Values estimated by a neural network for real and hypothetical materials.

As1 O3 Rb1 Sr1 (space group P2₁3) | ML-DFT-HSE06 | estimated VBM–CBM gap: 5.3 eV
Ag2 K1 O4 V1 (space group P1) | ML-DFT-HSE06 | estimated VBM–CBM gap: 2.9 eV
Ba1 In1 Li1 Te3 (space group P2₁/m) | ML-DFT-HSE06 | estimated VBM–CBM gap: 1.4 eV
Cu2 I3 Sb8 Si2 V10 (space group C2/m) | ML-DFT-HSE06 | estimated VBM–CBM gap: 0.0 eV
Ba1 Cl5 Ir1 (space group P1) | ML-DFT-HSE06 | estimated VBM–CBM gap: 3.1 eV
Be1 Bi4 Mg7 Rb2 Sb2 (space group C2/m) | ML-DFT-HSE06 | estimated VBM–CBM gap: 1.1 eV
Na3 Nb1 O8 (space group P4₁) | ML-DD-r2SCANH with spin-orbit coupling | estimated VBM–CBM gap: 7.0 eV
B1 Be1 Bi4 Ga1 O10 (space group Pccn) | ML-evGW0 | estimated VBM–CBM gap: 3.7 eV
Hf1 Nb1 Po4 Te2 Zn2 (space group P1̄) | ML-DFT-HSE06 | estimated VBM–CBM gap: 0.2 eV
F8 H1 Na1 Yb2 (space group Cmcm) | ML-DFT-HSE06 | estimated VBM–CBM gap: 6.2 eV
ordered In₀.₂Ga₀.₈As (space group P2₁) | ML-GW (G0W0@r2SCAN) | estimated VBM–CBM gap: 1.2 eV
Ca1 F8 Fe1 Mn1 (space group P1) | ML-DFT-HSE06 | estimated VBM–CBM gap: 3.5 eV